Machine-learning estimates for known or invented materials (not calculations)

When Si and Ti on each other's sites in Ni2TiSi (P-3m1) (charge: 0) is calculated with ML-r²SCAN, the energy required to interchange two atoms on nearby lattice sites is 1.95 eV.
When Cu and Ta on each other's sites in Cu3Ta4S8 (Cm) (charge: 0) is calculated with ML-r²SCAN, the energy required to interchange two atoms on nearby lattice sites is 2.64 eV.
When the Sb–Mg antisite pair in Mg4 O9 Sb2 (P-1) (charge: 0) is calculated with ML-r²SCAN, the energy required to interchange two atoms on nearby lattice sites is 2.02 eV.
When the S–Pb antisite pair in lead monosulfide (I4/mmm) (charge: 0) is calculated with ML-r2SCAN+rVV10, the energy required to interchange two atoms on nearby lattice sites is 3.90 eV.
We ran ML-r2SCAN+rVV10 on the Pb–Se antisite pair in lead monoselenide (Fm-3m) (charge: 0) and found that its energy required to interchange two atoms on nearby lattice sites is 4.10 eV.
We ran ML-r²SCAN on the Nb–Ta antisite pair in Nb1 Ta2 Zn9 (P4/mmm) (charge: 0) and found that its energy required to interchange two atoms on nearby lattice sites is -0.13 eV.
When Cu and Al on each other's sites in CuCd2AlSe4 (Cm) (charge: 0) is calculated with ML-r²SCAN, the energy required to interchange two atoms on nearby lattice sites is 0.45 eV.
We ran ML-r²SCAN on the W–Ti antisite pair in Al2 Hf8 Ir3 Ti16 W4 (Immm) (charge: 0) and found that its energy required to interchange two atoms on nearby lattice sites is -0.16 eV.
When N and Al on each other's sites in Al5N4 (Cm) (charge: 0) is calculated with ML-r²SCAN, the energy required to interchange two atoms on nearby lattice sites is 7.74 eV.
We ran ML-r2SCAN+U on the V–Ag antisite pair in silver orthovanadate (R-3) (charge: 0) and found that its energy required to interchange two atoms on nearby lattice sites is 3.61 eV.
When F and Co on each other's sites in BaCo4F12 (C2/m) (charge: 0) is calculated with ML-r2SCAN+U, the energy required to interchange two atoms on nearby lattice sites is 3.45 eV.
We ran ML-r²SCAN on the Cd–Mg antisite pair in As4 Cd1 Ge2 Mg1 (I-4) (charge: 0) and found that its energy required to interchange two atoms on nearby lattice sites is -0.04 eV.